Surrogate-model predictions

With surrogate r2SCAN+rVV10, we obtain for fcc silver(111) deposited on orthorhombic Pd2B(101) an ideal work of separation (W_sep) of 2.39 J m-2.
Calculations on monoclinic tantalum triselenide (10-2) deposited on tetragonal cadmium tin phosphide (110) with surrogate r2SCAN+rVV10 (remark: this method failed a lab check: work of separation) yield an ideal work of separation (W_sep) of 0.49 J m-2.
With surrogate r2SCAN+rVV10, we obtain for cubic MgPd(100) deposited on cubic indium antimonide (110) (remark: this method failed a lab check: work of separation) an ideal work of separation (W_sep) of 2.09 J m-2.
With surrogate r2SCAN+rVV10, we obtain for rhombohedral diyttrium carbide (10-14) deposited on cubic TmAu(100) an ideal work of separation (W_sep) of 2.36 J m-2.
With surrogate r2SCAN+rVV10, we obtain for Sr(001) on MoO2(−101) (tugarinovite structure) (remark: this method has passed no lab check, and failed one on pairs that react) a separation work of 2.18 J m-2.
With surrogate r2SCAN+rVV10, we obtain for P6/mmm YCo5(0001) on P6/mmm BaAg5(0001) an ideal work of separation (W_sep) of 2.72 J m-2.
Calculations on AlB2-type ThNi2(10-10) deposited on cubic gallium phosphide (110) with surrogate r2SCAN+rVV10 (remark: this method failed a lab check: work of separation) yield an ideal work of separation (W_sep) of 2.88 J m-2.
With surrogate r2SCAN+rVV10, we obtain for hexagonal PtSn(10-10) deposited on L12 ThRh3(100) an ideal work of separation (W_sep) of 3.6 J m-2.
With surrogate r2SCAN+rVV10, we obtain for Immm Ti3B4(001) on I4/mmm ZrAl3(001) an ideal work of separation (W_sep) of 2.78 J m-2.
With surrogate r2SCAN+rVV10, we obtain for cubic silicon(111) deposited on monoclinic Gd3BiO3(001) an ideal work of separation (W_sep) of 1.73 J m-2.
Calculations on B2 TiRe(100) deposited on monoclinic arsenic telluride (001) with surrogate r2SCAN+rVV10 (remark: this method failed a lab check: work of separation) yield an ideal work of separation (W_sep) of 3.35 J m-2.
With surrogate r2SCAN+rVV10, we obtain for Pnma BaI2(001) on F-43m InSb(111)A an ideal work of separation (W_sep) of 0.35 J m-2.